Machine-learning estimates for real and hypothetical materials (not simulated directly).

[ML-r²SCAN shifted to the HSE06 gap] Sr3(VO)2(PO4)4 (P-1): birefringence at 589 nm = 0.134
[ML-r²SCAN + SOC] K3Nb2Si3Bi3O17 (P-1): valence spin splitting = 0.00 meV
[ML-r2SCAN meta-GGA] SrPd6In4 (P-6m2): elastic constant (C33) = 139 GPa
[ML-r²SCAN+U+rVV10] Ga2PuBr8 (C2/c): distance to the next conduction band of its spin = 0.14 eV
[ML-r2SCAN meta-GGA] Sr4YInBi2 (Cmmm): sunlight absorbed by an opaque piece = 56.4 %
[ML-r²SCAN with HSE06 band edges] Cu2CdGeTe2S2 (C2), La(Cd), at the chemical potential limit most favorable to the defect (remark: further charges may be stable): formation energy with Fermi level at valence band top (charge 0) = 2.24 eV
[ML-r2SCAN meta-GGA] Au3Pd4Zn2 (C2/m): elastic constant (C44) = 57.3 GPa
[ML-r²SCAN+rVV10] Ba2Y3Se6 (C2/m): bulk over shear modulus = 1.70
[ML-r2SCAN meta-GGA] BeSiAs2 (I-42d): strongest infrared line = 508 cm-1
[ML-r²SCAN+rVV10] Ti (10-10) (P63/mmc)/VN (100) (Fm-3m): shortest distance across = 1.97 Å
[ML-r2SCAN meta-GGA] La8CoRuPt2 (P2/m), neutral La vacancy, La-rich: change of net moment = 0.00 μB
[ML-r2SCAN meta-GGA] Sr2Ti2Cu5RhO16 (P21/c): hole density of states mass = 6.9 m_e